Estimates from a network trained on simulations for possibly hypothetical materials (not simulated directly):

Calculations on CdS/In0.3125Ga0.6875As0.9375Sb0.0625 on In0.25Ga0.75As(001) with ML-HSE06+SOC (remark: this method failed a lab check) yield an electron barrier from CdS into In<sub>0.3125</sub>Ga<sub>0.6875</sub>As<sub>0.9375</sub>Sb<sub>0.0625</sub> of 0.12 eV.